{"compound": "monoclinic AgPdO3", "space_group": "C2/m", "method": "ML-r2SCAN meta-GGA", "atomization energy per atom with SOC [eV per atom]": 3.41}
{"compound": "monoclinic KCaBr2F", "space_group": "P2_1/m", "method": "ML-r2SCAN+rVV10", "atomization energy per atom with SOC [eV per atom]": 4.04}
{"compound": "orthorhombic Sr2AuGe2Si", "space_group": "Fmmm", "method": "ML-r2SCAN meta-GGA", "atomization energy per atom with SOC [eV per atom]": 3.95}
{"compound": "tetragonal ZrV2Al4", "space_group": "I4/mmm", "method": "ML-r2SCAN meta-GGA", "atomization energy per atom with SOC [eV per atom]": 4.66}
{"compound": "orthorhombic La4Rh2Sn", "space_group": "Cmcm", "method": "ML-r2SCAN meta-GGA", "atomization energy per atom with SOC [eV per atom]": 4.86}
{"compound": "trigonal Ta2WSe2Te4", "space_group": "P3m1", "method": "ML-r2SCAN+rVV10", "atomization energy per atom with SOC [eV per atom]": 4.65}
{"compound": "Rb2KCuF6", "space_group": "I4/m", "method": "ML-r2SCAN meta-GGA", "atomization energy per atom with SOC [eV per atom]": 3.72}
{"compound": "monoclinic YCd2AgTe2Se2", "space_group": "P2/m", "method": "ML-r2SCAN+rVV10", "atomization energy per atom with SOC [eV per atom]": 3.33}
{"compound": "SrIrAl2Ge", "space_group": "I4mm", "method": "ML-r2SCAN meta-GGA", "atomization energy per atom with SOC [eV per atom]": 4.50}
{"compound": "triclinic Ta2Nb6V", "space_group": "P-1", "method": "ML-r2SCAN meta-GGA", "atomization energy per atom with SOC [eV per atom]": 6.38}
{"compound": "hexagonal Rb6MnSe4", "space_group": "P6_3mc", "method": "ML-r2SCAN+rVV10", "atomization energy per atom with SOC [eV per atom]": 2.96}
{"compound": "NaPtPb2", "space_group": "Cmcm", "method": "ML-r2SCAN meta-GGA", "atomization energy per atom with SOC [eV per atom]": 2.85}